{"compound": "ordered Al₄ZnTe₀.₅Se₀.₅P₄", "space_group": "C2/m", "method": "ML-HSE06 with spin-orbit coupling where it matters, over all directions", "average electron effective mass [m₀]": 0.42}
{"compound": "hafnium germanate (HfGeO₄)", "space_group": "P1̄", "system": "Hf–Ge antisite pair, charge: 0", "method": "ML-r2SCAN meta-GGA", "energy required to interchange two atoms on nearby lattice sites [eV]": 1.28}
{"compound": "Pt (111)/monolayer PdSe₂ contact", "method": "ML-r2SCAN+rVV10 with HSE06 band edges", "remark": "this method failed a lab check", "electron Schottky barrier [eV]": 1.05}
{"compound": "MoO(OH)", "space_group": "R3m", "method": "ML-GW (G0W0@r2SCAN)", "predicted bandgap [eV]": 3.21}
{"compound": "CdRu gate on a-Al₂O₃", "method": "ML-r2SCAN meta-GGA", "remark": "a learned potential made the glass; this method failed a lab check", "effective work function (EWF) [eV]": 3.88}
{"compound": "P4̄m2 AlInAs₂ (001) [zincblende (100)]/P3̄m1 Ba₅Nb₄O₁₅ (0001)", "method": "ML-r2SCAN+rVV10", "remark": "this method failed a lab check", "W_sep [J m-2]": 0.67}
{"compound": "LaMnSb₃", "space_group": "Pbcm", "method": "ML-HSE06 hybrid DFT", "predicted bandgap [eV]": 0.00}
{"compound": "Pd₂Ge₂Pb₃", "space_group": "C2/m", "method": "ML-r2SCAN meta-GGA", "predicted bandgap [eV]": 0.00}
{"compound": "In0.625Ga0.375As0.0625P0.9375/In0.4375Al0.5625As on GaAs(001)", "method": "ML-HSE06 + spin-orbit coupling", "remark": "this method failed a lab check", "valence band lineup (first layer measured from the second layer) [eV]": -0.22}
{"compound": "AlRhSn2", "space_group": "Cmcm", "method": "ML-r2SCAN meta-GGA", "bulk modulus B [GPa]": 100}
{"compound": "AgTlTh₂Te₆ (0001) surface", "space_group": "P3̄1m", "method": "ML-r2SCAN meta-GGA", "energy of adsorption of OH (r²SCAN meta-GGA) [eV]": 0.92}
{"compound": "manganese sulfate (MnSO₄)", "space_group": "Pnma", "system": "O–S antisite pair, charge: 0", "method": "ML-r2SCAN+U", "energy required to interchange two atoms on nearby lattice sites [eV]": 9.88}